# Learned estimates of DFT results for known or invented materials (not first-principles results)

Fe$_5$Co$_2$Ni (I4/mmm, No. 139) by ML-r²SCAN => bulk resistivity at room temperature 4.17 micro-ohm cm